Estimated by a model fitted to DFT

Calculations on Fm-3m Pt(110) on I4/mcm Mo5Ge3(110) with ML-estimated r²SCAN+rVV10 yield a work of separation W_sep of 4.5 J m-2.
With ML-estimated r²SCAN+rVV10, we obtain for ZnS (110) (F-43m) with a ScPtSb (110) (F-43m) overlayer a work of separation W_sep of 0.9 J m-2.